Estimated by a model fitted to DFT

Compound	Functional	Remark	Work of separation per unit area [J/m2]
ScPt3(100) on a NaHoS2(0001) substrate	surrogate r2SCAN+rVV10	this method failed a lab check: work of separation	1
Tl2PtCl6(110) on a Li2AgSb(100) substrate	surrogate r2SCAN+rVV10	-	1.1
HoTe(100) on a Nb4N5(100) substrate	surrogate r2SCAN+rVV10	-	1.9
Ni3Si(100) on a tetragonal YSi2(001) substrate	surrogate r2SCAN+rVV10	-	4.4